Approximate values from a learned model for possibly hypothetical materials.

According to ML-r2SCAN+rVV10, rhombohedral Cs$_{2}$YGeBr$_{6}$ in R3 has an electron mass (along c) of 1.43 m_e.
At the ML-DFT (r2SCAN) level, rhombohedral H$_{7}$VO$_{6}$ in R3m shows a hole mass (along c) of 7.7 m_e.
At the ML-r2SCAN+rVV10 level, monoclinic C$_{12}$H$_{10}$CaN$_{2}$O$_{8}$ in P2$_{1}$ shows a predicted gap slope with log volume of 1.54 eV.
At the ML-r2SCAN+rVV10, against HSE06's band edges level, Bi at the S position in triclinic LiCd$_{2}$Zn$_{2}$AlS$_{6}$ in P1 shows a defect's deepest level, from the nearer band edge of 1.48 eV.
According to ML-DFT (r2SCAN), rhombohedral Ti$_{3}$WC$_{4}$ in R$\bar{3}$m has a sunlight absorbed by an opaque piece of 47.4 %.
At the ML-r2SCAN+rVV10 level, monoclinic Pb$_{2}$CdO$_{2}$Br$_{2}$ in C2/m shows a zero point energy of 31.5 meV/atom.
According to ML-DFT (r2SCAN), monoclinic Sc$_{2}$TiS$_{5}$ in C2/m has a transverse sound speed of 3.51 km/s.
According to ML-DFT (r2SCAN), monoclinic CuZn$_{4}$In in C2/m has a resistivity times mean free path along worst axis of 12.3 ×10⁻¹⁶ Ω m².
At the ML-DFT (r2SCAN) level, SrAgGe in P-6m2 shows an absorption of a small sphere in water (700 to 1350 nm) of 8.26 μm²/μm³.
At the ML-hybrid DFT (HSE06) level, B at the Na position in rhombohedral NaYSe$_{2}$ in R$\bar{3}$m (remark: further charges may be stable) shows a transition level below conduction band (+1/0) of 1.08 eV.
At the ML-r2SCAN+SOC level, Rb2Ca2BiSb in P4mm shows a conduction spin splitting coefficient α of 0.1092 eV Å.
According to ML-DFT (r2SCAN), orthorhombic La$_{2}$AgAlS$_{5}$ in Cmc2$_{1}$ has a predicted gap slope with log volume of 1.46 eV.